Predictions of a model fitted to DFT for known or invented materials.

[ML-r2SCAN shifted to the HSE06 gap] AgGaP2S6 in Fdd2: estimated onset above band gap = 0.35 eV
[ML-r2SCAN shifted to the HSE06 gap+SOC] Na2AcScSe4 in P21: estimated onset above band gap = 0.37 eV
[ML-r2SCAN+rVV10 shifted to the HSE06 gap] Pb2P2S6 in P21/c: estimated onset above band gap = 0.25 eV
[ML-r2SCAN shifted to the HSE06 gap] Nd3LuMgS7 in P63 (remark: 4f levels left out): estimated onset above band gap = 0.37 eV
[ML-r2SCAN shifted to the HSE06 gap] CsK4Rb3Zr2Po8 in I-4: estimated onset above band gap = 0.06 eV
[ML-r2SCAN shifted to the HSE06 gap] LaHo3Se6 in P-1 (remark: 4f levels left out): estimated onset above band gap = 0.63 eV
[ML-r2SCAN+rVV10 shifted to the HSE06 gap] CsTl2InCl6 in R-3: estimated onset above band gap = 0.12 eV
[ML-r2SCAN+rVV10 shifted to the HSE06 gap] Si9H15NO8 in P21: estimated onset above band gap = 0.13 eV
[ML-r2SCAN shifted to the HSE06 gap] BeGaHfN3 in Cc: estimated onset above band gap = 0.36 eV
[ML-r2SCAN+U shifted to the HSE06 gap] CoFe2Sc2O7 in P21/c: estimated onset above band gap = 0.15 eV
[ML-r2SCAN shifted to the HSE06 gap] LiAsF6 in R-3: estimated onset above band gap = 0.34 eV
[ML-r2SCAN+rVV10 shifted to the HSE06 gap] RbLa2Na3Te5 in Cmcm: estimated onset above band gap = 0.44 eV